Surrogate-model predictions

## Pm-3m NdCd(110) on P63/mmc Hf(0001)
ML-estimated r2SCAN+rVV10 results
interface separation energy: 2.6 J m-2

## LaZn5(0001) (P6/mmm)/SrMg2Bi2(10-11) (P-3m1) interface
ML-estimated r2SCAN+rVV10 results
remark: this method failed a lab check: work of separation
interface separation energy: 1.2 J m-2

## ZrGe2(010) (Cmcm)/AuZn(110) (Pm-3m) interface
ML-estimated r2SCAN+rVV10 results
interface separation energy: 2.2 J m-2

## Ge2ON2(100) (Cmc2_1)/K2O(111) (Fm-3m) interface
ML-estimated r2SCAN+rVV10 results
interface separation energy: 1.2 J m-2

## CoB(110) (Pnma)/CuSbS2(001) (Pnma) interface
ML-estimated r2SCAN+rVV10 results
remark: this method failed a lab check: work of separation
interface separation energy: 2.2 J m-2

## C2/m Nb6C5(021) on P63/mmc Os(0001)
ML-estimated r2SCAN+rVV10 results
interface separation energy: 4 J m-2

## Pm-3m Ba3SnO(110) on Pm-3n Nb3Te(100)
ML-estimated r2SCAN+rVV10 results
interface separation energy: 1.3 J m-2

## P-3m1 Sc2C(0001) on C2/c LiTa3O8(110)
ML-estimated r2SCAN+rVV10 results
remark: this method failed a lab check: work of separation
interface separation energy: 2.3 J m-2

## LaPb3(100) (Pm-3m)/Sr3Ti2O7(001) (I4/mmm) interface
ML-estimated r2SCAN+rVV10 results
remark: this method failed a lab check: work of separation
interface separation energy: 0.8 J m-2

## Mo5Ge3(101) (I4/mcm)/NdAlO3(10-14) (R-3c) interface
ML-estimated r2SCAN+rVV10 results
remark: this method failed a lab check: work of separation
interface separation energy: 1.7 J m-2

## CuZn(110) on a TiB(210) substrate
ML-estimated r2SCAN+rVV10 results
remark: this method has passed no lab check, and failed one on pairs that react
work of interfacial separation per unit area: 3.4 J m-2

## Be(0001) on a NaTaO3(001) substrate
ML-estimated r2SCAN+rVV10 results
remark: this method failed a lab check: a work of adhesion's change between two substrates
work of interfacial separation per unit area: 0.9 J m-2